{"compound": "trigonal BaHInSi", "space_group": "P3m1, no. 156", "system": "In-site Mg (MgIn)", "method": "ML-r²SCAN with HSE06 band edges", "remark": "further charges may be stable", "transition level below conduction band (0/-1) [eV]": 0.92}
{"compound": "monoclinic Ca5Ga4", "space_group": "C2/m, no. 12", "method": "ML-DFT (r2SCAN)", "plasmonic quality −ε1/ε2 at 633 nm": 0.32}
{"compound": "cubic Ge5P6Sr3", "space_group": "I-43m, no. 217", "system": "at 300 K", "method": "ML-DFT (r2SCAN)", "lattice thermal diffusivity [mm²/s]": 0.65}
{"compound": "tetragonal Pd8Ti", "space_group": "I4/mmm, no. 139", "method": "ML-DFT (r2SCAN)", "hydrostatic bulk modulus [GPa]": 190}
{"compound": "rhombohedral Ag6BaCu3Pd3", "space_group": "R-3, no. 148", "method": "ML-DFT (r2SCAN)", "cohesive energy [eV/atom]": 3.42}
{"compound": "orthorhombic Cu3ScSe4", "space_group": "Pmn2_1, no. 31", "method": "ML-DFT (r2SCAN)", "hydrostatic bulk modulus [GPa]": 62}
{"compound": "orthorhombic Au2MgNiSc2Sn3", "space_group": "Amm2, no. 38", "method": "ML-DFT (r2SCAN)", "cohesive energy [eV/atom]": 4.01}
{"compound": "monoclinic Co2Fe2Ir", "space_group": "C2, no. 5", "method": "ML-DFT (r2SCAN)", "size of the spin polarisation at Fermi level [%]": 45.5}